Estimates for ideal, clean interfaces

ZnS(110) [F-43m]/TcP3(100) [Pnma] by surrogate r2SCAN+rVV10 -> work of separation 1.24 J/m²
Ag2BaSnS4(001) [I222]/Zr3GeO8(001) [I-42m] by surrogate r2SCAN+rVV10 -> work of separation 0.67 J/m²
P63mc ZnO(10-10) on Fm-3m ScN(100) by surrogate r2SCAN+rVV10 -> work of separation 1.42 J/m²
ScSb(100) [Fm-3m]/KCl(100) [Fm-3m] by surrogate r2SCAN+rVV10 (remark: this method failed a lab check: work of separation) -> work of separation 0.23 J/m²
Fe3Al(110) [Fm-3m]/NaCl(100) [Fm-3m] by surrogate r2SCAN+rVV10 (remark: this method failed a lab check: work of separation) -> work of separation 0.49 J/m²
MgCu2(111) [Fd-3m]/TaB2(10-11) [P6/mmm] by surrogate r2SCAN+rVV10 -> work of separation 2.98 J/m²
P63/mmc Zr2InN(10-10) on Fm-3m Ni(111) by surrogate r2SCAN+rVV10 -> work of separation 2.45 J/m²
Cmcm YSi(010) on Cmcm CaPtO3(010) by surrogate r2SCAN+rVV10 (remark: this method failed a lab check: work of separation) -> work of separation 4.65 J/m²
Ag(100) [Fm-3m]/Ca2PI(0001) [R-3m] by surrogate r2SCAN+rVV10 (remark: this method failed a lab check: work of separation) -> work of separation 0.35 J/m²
Pm-3m NbRh3(111) on Fm-3m LaTe(100) by surrogate r2SCAN+rVV10 -> work of separation 2.51 J/m²
Pm-3m BaMoO3(110) on Fm-3m Co2FeAl(110) by surrogate r2SCAN+rVV10 -> work of separation 1.9 J/m²
Nb21S8(100) [I4/m]/Pd2Si(0001) [P-62m] by surrogate r2SCAN+rVV10 -> work of separation 3.05 J/m²
Pd3S(001) [Cmcm]/In(101) [I4/mmm] by surrogate r2SCAN+rVV10 -> work of separation 2.71 J/m²
Ag2GeO3(011) [P212121]/In4Te3(010) [Pnnm] by surrogate r2SCAN+rVV10 -> work of separation 1.07 J/m²
Mo2C(101) [Pbcn]/ScVO4(100) [I41/amd] by surrogate r2SCAN+rVV10 (remark: this method failed a lab check: work of separation) -> work of separation 2 J/m²
Fm-3m Yb(110) on Im-3m W(100) by surrogate r2SCAN+rVV10 -> work of separation 2.31 J/m²